Machine-learning estimates, not calculations

Fm-3m Pt(111) on Fm-3m NbC(100)
functional: ML-predicted r2SCAN+rVV10
interfacial work of separation: 3.22 J m-2

Pnma NiGe(001) on R-3m Ba2NF(0001)
functional: ML-predicted r2SCAN+rVV10
remark: this method failed a lab check: work of separation
interfacial work of separation: 0.78 J m-2

body-centered tetragonal indium(101) on top of rhombohedral B₁₃C₂(011̄2)
functional: ML-predicted r2SCAN+rVV10
interfacial work of separation: 2.22 J m-2

cubic beryllium sulfide (100) on top of tetragonal tin dioxide (100)
functional: ML-predicted r2SCAN+rVV10
interfacial work of separation: 2.06 J m-2

tetragonal HfSiS(001) on top of fcc copper(100)
functional: ML-predicted r2SCAN+rVV10
interfacial work of separation: 1.44 J m-2

fcc nickel(110) on top of monoclinic tantalum diantimonide (101̄)
functional: ML-predicted r2SCAN+rVV10
interfacial work of separation: 2.45 J m-2

hexagonal molybdenum mononitride (101̄0) on top of cubic cadmium sulfide (110)
functional: ML-predicted r2SCAN+rVV10
remark: this method failed a lab check: work of separation
interfacial work of separation: 1.11 J m-2

fcc cobalt(100) on top of tetragonal Zr₉S₂(001)
functional: ML-predicted r2SCAN+rVV10
interfacial work of separation: 3.96 J m-2

Pbam Y4C5(010) on Pnnm Ti2Se(100)
functional: ML-predicted r2SCAN+rVV10
interfacial work of separation: 2.85 J m-2

Pm-3m VIr3(100) on I-4 ZnAl2Te4(100)
functional: ML-predicted r2SCAN+rVV10
remark: this method failed a lab check: work of separation
interfacial work of separation: 2.49 J m-2

orthorhombic potassium triselenide (100) on top of tetragonal cadmium tin arsenide (110)
functional: ML-predicted r2SCAN+rVV10
interfacial work of separation: 0.65 J m-2

cubic barium telluride (100) on top of hexagonal beryllium oxide (112̄0)
functional: ML-predicted r2SCAN+rVV10
interfacial work of separation: 0.36 J m-2

B2 HoMg(110) on top of cubic LaRu₂(110)
functional: ML-predicted r2SCAN+rVV10
interfacial work of separation: 3.15 J m-2

orthorhombic perovskite-type calcium titanate (001) covered by chromium(110)
functional: ML-predicted r2SCAN+rVV10
remark: this method failed a lab check: a work of adhesion's change between two substrates
interfacial work of separation: 1.96 J m-2

tetragonal molybdenum dioxide (100) on top of orthorhombic dicalcium stannide (001)
functional: ML-predicted r2SCAN+rVV10
remark: this method failed a lab check: work of separation
interfacial work of separation: 1.7 J m-2

α-MoB-type molybdenum monoboride (112) covered by strontium(111)
functional: ML-predicted r2SCAN+rVV10
remark: this method has passed no lab check, and failed one on pairs that react
interfacial work of separation: 2.15 J m-2

Pm-3m AuZn(110) on Cmcm ScSi(001)
functional: ML-predicted r2SCAN+rVV10
interfacial work of separation: 2.42 J m-2

P6/mmm HfB2(10-11) on I4/mmm In(101)
functional: ML-predicted r2SCAN+rVV10
interfacial work of separation: 1.95 J m-2

fcc palladium(100) on top of orthorhombic platinum tetrafluoride (100)
functional: ML-predicted r2SCAN+rVV10
remark: this method failed a lab check: work of separation
interfacial work of separation: 1.42 J m-2

P6/mmm VB2(10-11) on P4mm BaTiO3(110)
functional: ML-predicted r2SCAN+rVV10
remark: this method failed a lab check: work of separation
interfacial work of separation: 1.29 J m-2

β-NaFeO2-type magnesium silicon nitride (100) covered by cobalt aluminide (110)
functional: ML-predicted r2SCAN+rVV10
remark: this method failed its lab check
interfacial work of separation: 2.15 J m-2

oP₁₀-CrB₄(100) on top of rhombohedral molybdenum disulfide (0001)
functional: ML-predicted r2SCAN+rVV10
remark: this method failed a lab check: work of separation
interfacial work of separation: 1.84 J m-2

Fm-3m Be2C(111) on R-3m TlErS2(0001)
functional: ML-predicted r2SCAN+rVV10
interfacial work of separation: 0.25 J m-2

cubic PdCu₃(100) on top of orthorhombic chromium monoboride (010)
functional: ML-predicted r2SCAN+rVV10
interfacial work of separation: 3.69 J m-2